Machine-learning estimates, not calculations

Q: What does ML-hybrid DFT (HSE06) give for a nearest-neighbor S$_\text{O}$–Li$_\text{Al}$ pair in alpha-aluminum(III) oxide?
A: The pair binding energy for Li$_\text{Al}^{1+}$ + S$_\text{O}^{4+}$ ⇌ (Li$_\text{Al}$-S$_\text{O}$)$^{5+}$ (positive = bound) is 5.04 eV.